# A fitted model's guesses (not calculations)

Compound  Space group  Functional  Predicted gap slope with log volume [eV]
Ba2AgSbO6  I4/m  ML-r²SCAN  -0.99
OsLi₄H₆  R3̄c, rhombohedral  ML-r²SCAN  -0.18
Nb₂K₂H₉Cl₃  P1, triclinic  ML-r²SCAN+rVV10  0.63
NbPdAgO₄  Imm2, orthorhombic  ML-r²SCAN  0.45
AlCaBaTeO₆  Cc, monoclinic  ML-r²SCAN  -0.55
MgSrB₂O₅  C2, monoclinic  ML-r²SCAN  -5.72
Zn₃NaRb₂F₁₂  P1̄, triclinic  ML-r²SCAN+U  0.70
Bi₂Ba₂O₅  Pnma, orthorhombic  ML-r²SCAN  1.25
silver niobate (AgNbO₃)  R3̄, rhombohedral  ML-r²SCAN  2.85
NaH  Fm-3m  ML-r²SCAN+rVV10  -1.52
Ag₁₂Na₁₈As₃P₂S₂₅I₅  P2₁, monoclinic  ML-r²SCAN  -0.11
potassium yttrium borohydride (KY(BH₄)₄)  P4̄2m, tetragonal  ML-r²SCAN+rVV10  2.42
NiNa₂B₆O₁₁  C2/c, monoclinic  ML-r²SCAN  -1.41
Si₄TiSe₄  I4̄2m, tetragonal  ML-r²SCAN  0.38
Mo₃Cs₂Te₄  Pm3̄m, cubic  ML-r²SCAN  0.86
H₂₅C₈N₁₃O₁₄  C2, monoclinic  ML-r²SCAN+rVV10  0.91
HAs₂S₅  Cmc2₁, orthorhombic  ML-r²SCAN+U  1.37
cesium hydride (CsH)  Fm3̄m, cubic  ML-r²SCAN+rVV10  1.60
Au₂MgF₈  P1̄, triclinic  ML-r²SCAN+rVV10  0.53
Ga₂SiTe  I4̄2d, tetragonal  ML-r²SCAN+rVV10  0.82
Zr₂CuLaN₄  Cmcm, orthorhombic  ML-r²SCAN  2.21
LaBa₄SbSe₄  I4/m, tetragonal  ML-r²SCAN+rVV10  2.10
NbTiTlO₆  P4₂nm, tetragonal  ML-r²SCAN+U  -3.54
NiEu₂H₆  P2₁/m, monoclinic  ML-r²SCAN  0.89
palladium nitrate (Pd(NO₃)₂)  C2/c, monoclinic  ML-r²SCAN+rVV10  0.22
NiPtAl₂O₆  R3̄, rhombohedral  ML-r²SCAN+U  -2.46
Gd₂NCl₃  Ibam, orthorhombic  ML-r²SCAN  0.05
B10H8MnN14  P-1  ML-r²SCAN+rVV10  2.11
Mn₂MgAuBa₂F₁₄  P1̄, triclinic  ML-r²SCAN+U  0.72
AgSi2RhS10  C2/c  ML-r²SCAN+rVV10  0.72
CdCa₂Sr₉S₄O₈  Cm, monoclinic  ML-r²SCAN+rVV10  -2.76
NaLiP₆Pb₄O₂₄  R3̄c, rhombohedral  ML-r²SCAN  -5.74